orthorhombic Zr6Mn5Ir (space group Immm)
functional: ML-r2SCAN meta-GGA
plasma frequency: 3.46 eV

CaBa3(CO3)4 (space group R32)
functional: ML-r2SCAN meta-GGA
effective hole mass: 4.0 m₀

amorphous Si56Al24Zr20 oxide
functional: ML-r2SCAN+rVV10
remark: a learned potential made the glass
mass density: 2.98 g cm⁻³

Mg0.74Y0.15Ge0.11O1.19 glass
functional: ML-r2SCAN+rVV10
remark: a learned potential made the glass
mass density: 3.70 g cm⁻³

triclinic Ag2PbP2O7 (silver lead diphosphate) (space group P-1), P_{i} defect
functional: ML-r2SCAN with HSE06 band edges
remark: further charges may be stable
E(0/+1) - E_VBM: 2.45 eV

tetragonal Ag3Hg2Ga3Te8 (space group P-4)
functional: ML-r2SCAN meta-GGA
estimated band gap Eg: 0.42 eV

orthorhombic Rh2WO7 (space group Pmm2)
functional: ML-r2SCAN+rVV10
modulus of rigidity (G): 85 GPa

CoAl(110) on CaMoO4(001) (scheelite structure)
functional: ML-r2SCAN+rVV10
remark: this method failed a lab check
W_sep: 0.86 J/m^2

crystalline Be3TiC4 on a SiO2 substrate
functional: ML-r2SCAN meta-GGA
remark: a learned potential made the glass; this method failed a lab check
effective work function (EWF): 3.76 eV

FeSbSe (space group P21/c), Br on Se's site, in the growth that favours it most
functional: ML-r2SCAN with HSE06 band edges
remark: further charges may be stable
defect formation energy at mid-gap: 1.42 eV

2L-GaBiP2Se6 (SG 148)
functional: ML-r2SCAN+rVV10
remark: this method failed a lab check
work of separation W_sep: 0.262 J/m^2

β-Al0.5In0.25Ga1.25O3/β-AlIn0.25Ga0.75O3 on β-AlIn0.25Ga0.75O3(001)
functional: an ML model of a dielectric-dependent hybrid + SOC
remark: this method failed a lab check
hole barrier from β-Al0.5In0.25Ga1.25O3 into β-AlIn0.25Ga0.75O3: 0.21 eV